A fitted model's guesses for real and hypothetical materials.

ML-hybrid DFT (HSE06) run on monoclinic Ag₂CdSnSe₃S [Cm, #8], V_Sn defect (remark: further charges may be stable) finished: charge-state transition level (+/0) referenced to the VBM = 0.6 eV
ML-DD-RSH-CAM run on monoclinic BaBi₂B₄O₁₀ [P2₁/c, #14], Cl_O defect (remark: further charges may be stable) finished: charge-state transition level (+/0) referenced to the VBM = 4.5 eV
ML-hybrid DFT (HSE06) run on C18H16B2F8N4 [P-1], N vacancy (remark: further charges may be stable) finished: charge-state transition level (+/0) referenced to the VBM = 0.4 eV
ML-hybrid DFT (HSE06) run on cubic Ba₂ZrGeO₆ [Fm3̄m, #225], Al_Zr defect (remark: further charges may be stable) finished: charge-state transition level (+/0) referenced to the VBM = 0.6 eV
ML-hybrid DFT (HSE06) run on cubic GaP [F4̄3m, #216], Ga_P defect (remark: further charges may be stable) finished: charge-state transition level (+/0) referenced to the VBM = 0.5 eV
ML-hybrid DFT (HSE06) run on rhombohedral ordered Cd₀.₈Zn₀.₂S [R3m, #160], S_Zn defect (remark: further charges may be stable) finished: charge-state transition level (+/0) referenced to the VBM = 0.6 eV
ML-DD-RSH-CAM run on triclinic Li₂HfF₆ [P1̄, #2], S_F defect (remark: further charges may be stable) finished: charge-state transition level (+/0) referenced to the VBM = 6.3 eV
ML-r2SCAN with HSE06 band edges run on trigonal CsK₂Y(PO₄)₂ [P3̄m1, #164], Cl_O defect (remark: further charges may be stable) finished: charge-state transition level (+/0) referenced to the VBM = 4.2 eV
ML-r2SCAN with HSE06 band edges run on orthorhombic Am₂TeO₆ [Pmn2₁, #31], Teᵢ defect (remark: further charges may be stable) finished: charge-state transition level (+/0) referenced to the VBM = 1.8 eV
ML-hybrid DFT (HSE06) run on rhombohedral Bi₂GaAsTe₆ [R3, #146], O_As defect (remark: further charges may be stable) finished: charge-state transition level (+/0) referenced to the VBM = 0.3 eV
ML-r2SCAN+rVV10 with HSE06 band edges run on Ca3LaGaSb4 [P21/c], Sn on Ga's site (remark: further charges may be stable) finished: charge-state transition level (+/0) referenced to the VBM = 0.4 eV
ML-DD-RSH-CAM run on B3InO6 [R-3], interstitial B (remark: further charges may be stable) finished: charge-state transition level (+/0) referenced to the VBM = 6.1 eV
ML-hybrid DFT (HSE06) run on cubic ZrW₂O₈ [P2₁3, #198], Nb_Zr defect (remark: further charges may be stable) finished: charge-state transition level (+/0) referenced to the VBM = 3.7 eV
ML-hybrid DFT (HSE06) run on monoclinic MoO₃ [P2₁/m, #11], Liᵢ defect (remark: further charges may be stable) finished: charge-state transition level (+/0) referenced to the VBM = 2.9 eV
ML-hybrid DFT (HSE06) run on KAcS2 [R-3m], interstitial K (remark: further charges may be stable) finished: charge-state transition level (+/0) referenced to the VBM = 3.6 eV
ML-r2SCAN with HSE06 band edges run on rhombohedral NaInO₂ [R3̄m, #166], Inᵢ defect (remark: further charges may be stable) finished: charge-state transition level (+/0) referenced to the VBM = 3.6 eV
ML-DD-RSH-CAM run on monoclinic NiWO₄, V_O defect (remark: further charges may be stable) finished: charge-state transition level (+/0) referenced to the VBM = 3.9 eV
ML-hybrid DFT (HSE06) run on monoclinic Cd₂ZnTe₃ [Cc, #9], Th_Cd defect (remark: further charges may be stable) finished: charge-state transition level (+/0) referenced to the VBM = 1.7 eV
ML-DD-RSH-CAM run on orthorhombic CsTbZnSe₃ [Cmcm, #63], N_Se defect (remark: further charges may be stable; 4f levels left out) finished: charge-state transition level (+/0) referenced to the VBM = 0.5 eV
ML-r2SCAN+rVV10 with HSE06 band edges run on Cd2ZnSe3 [Imm2], Sm on Cd's site (remark: further charges may be stable; 4f levels left out) finished: charge-state transition level (+/0) referenced to the VBM = 1.7 eV
ML-hybrid DFT (HSE06) run on trigonal SrGeTeO₆ [P312, #149], Sb_Te defect (remark: further charges may be stable) finished: charge-state transition level (+/0) referenced to the VBM = 0.5 eV
ML-r2SCAN with HSE06 band edges run on cubic Mg₃TeO₆ [Ia3̄, #206], Oᵢ defect (remark: further charges may be stable) finished: charge-state transition level (+/0) referenced to the VBM = 1.3 eV
ML-r2SCAN with HSE06 band edges run on Cs3AsO3 [R-3c], interstitial As (remark: further charges may be stable) finished: charge-state transition level (+/0) referenced to the VBM = 1.9 eV
ML-hybrid DFT (HSE06) run on Mg2ZnO3 [Cmc21], N on O's site (remark: further charges may be stable) finished: charge-state transition level (+/0) referenced to the VBM = 0.8 eV